Machine-learning estimates, not calculations

estimated hybrid DFT (HSE06) run on diamond (C), native C interstitial paired with an O interstitial finished: binding energy (positive if they attract) (C_i(0) + O_i(0) → C_i–O_i(0)) = 3.45 eV
ML-predicted hybrid DFT (HSE06) run on rhombohedral LaAlO3, F interstitial paired with a Li interstitial finished: binding energy (positive if they attract) (Fermi level at the conduction band's bottom) = 0.5 eV
surrogate DFT (r2SCAN) run on Al2O3 (space group R-3c), Re hopping between interstitial positions, corundum, q=+3 finished: migration barrier = 3.94 eV
ML-hybrid DFT (HSE06) run on zinc-blende SiGe (space group F-43m), Sb on Ge's site next to interstitial Cu, an ordered alloy finished: binding energy (positive if they attract) (Sb_Ge(+1) + Cu_i(+1) → Sb_Ge–Cu_i(+2)) = -0.26 eV
ML-estimated hybrid DFT (HSE06) run on cuprite Cu2O, substitutional Al on the Cu site paired with substitutional As on the O site finished: binding energy (positive if they attract) (Al_Cu(+2) + As_O(-1) → Al_Cu–As_O(+1)) = 1.54 eV
surrogate hybrid DFT (HSE06) run on hexagonal La2O3 (space group P-3m1), C on O's site next to Mg on La's site finished: binding energy (positive if they attract) (C_O(0) + Mg_La(-1) → C_O–Mg_La(-1)) = 0.61 eV
ML-estimated hybrid DFT (HSE06) run on zinc-blende GaP, substitutional Sr on the Ga site paired with a C interstitial finished: binding energy (positive if they attract) (Fermi level at the conduction band's bottom) = -0.37 eV
ML-hybrid DFT (HSE06) run on cubic CdTe, substitutional B on the Cd site paired with substitutional Br on the Te site finished: binding energy (positive if they attract) (between neutral defects) = 0.03 eV
ML-predicted hybrid DFT (HSE06) run on rutile SnO2 (space group P42/mnm), Ca on Sn's site next to Si on Sn's site (remark: shallow levels aren't counted) finished: transition level above valence band (-1/-2) = 1.64 eV
ML-hybrid DFT (HSE06) run on monoclinic ZrO2, substitutional Ca on the Zr site paired with substitutional Hf on the Zr site finished: binding energy (positive if they attract) (Ca_Zr(-2) + Hf_Zr(0) → Ca_Zr–Hf_Zr(-2)) = 0.02 eV
ML-estimated DFT (r2SCAN) run on SiC (space group F-43m), diffusion of Si-site K via Si vacancies, 3C, q=+1 finished: migration barrier = 5.49 eV
ML-DFT (r2SCAN) run on GaAs (space group F-43m), diffusion of Ga-site Lu via Ga vacancies, zinc-blende, q=-3 finished: migration barrier = 2.24 eV
estimated hybrid DFT (HSE06) run on HfZrO4 (space group Pc), substitutional Be on the Hf site paired with substitutional Mg on the Hf site, modeled as an ordered alloy finished: binding energy (positive if they attract) (between neutral defects) = 1.99 eV
ML-estimated hybrid DFT (HSE06) run on α-quartz SiO2, substitutional As on the Si site paired with a Li interstitial (remark: shallow levels aren't counted) finished: transition level above valence band (+1/0) = 2.85 eV
ML-DFT (r2SCAN) run on MoS2 (space group P63/mmc), O hopping between interstitial positions, bulk 2H, q=0 finished: migration barrier = 1.34 eV
ML-predicted DFT (r2SCAN) run on ZnS (space group F-43m), W hopping between interstitial positions, zinc-blende, q=+3 finished: migration barrier = 1.4 eV